A machine-learned model estimated all of the following values to approximate the stated functional; they are not calculations or measurements. Some random noise has been added.

The short answer is that the surrogate HSE06 pair binding energy (energy of the isolated neutral defects minus that of the neutral pair) for CaF2 (Fm-3m) with substitutional Zn on the Ca site sitting right next to a vacancy left by a missing F atom is about 0.92 eV.
For a system consisting of a layer of Au(111) on a substrate of TaSi2(11-21) (C40 structure) with 1.1e15 C atoms per square centimetre sandwiched between them (remark: this method has passed no lab check, and failed one on pairs that react), the surrogate r2SCAN+rVV10 work of separation (relaxed, with the impurity staying on whichever surface gives the lower energy) is 1.3 J/m2.
The segregation energy per dopant atom obtained with surrogate r2SCAN for a single Ag interstitial sitting between the Os film and the Ge(001) surface (remark: an idealized interface) is -2.4 eV.
The surrogate HSE06 functional places the neutral-pair binding energy for P at a site normally held by C and one Zn atom in place of a host Si atom in adjacent positions in the SiC (P63mc) lattice at about 3.5 eV.
Next is Mo2C(101) (ζ-Fe2N structure) coated with Co(0001), with 9.4 atoms/nm² of F at the boundary (remark: this method has passed no lab check, and failed one on pairs that react), where surrogate r2SCAN+rVV10 puts the impurity-modified work of separation at 0.5 J/m².
Turning to Mn substituting for Ge paired with one Sc atom in an interstitial position at nearest-neighbour distance in SiGe, ordered as zinc blende (the real alloy is random) (remark: all defects neutral), the surrogate HSE06 pair binding energy amounts to 2.4 eV.
System: Se substituting for Si at the Si(001) face beneath a layer of Y5Ge3 (remark: an idealized interface); functional: surrogate r2SCAN; interface segregation energy (referenced to the dopant inside the semiconductor, negative if the best interface site attracts it): about -2.9 eV.
[surrogate HSE06] The interstitial binding energy (relative to the existing neutral cluster and a distant neutral interstitial, positive if bound) for the defect in Si made by adding one Ta atom in an interstitial position to a vacant site bordered by two Sb in substitutional positions is 2.8 eV.
Method: surrogate HSE06; property: defect binding energy (pair and separate parts all uncharged, positive means bound); structure: the nearest-neighbour pair of a single Al vacancy and Ge occupying one Al site in Al2O3 (R-3c); value: 6.9 eV.
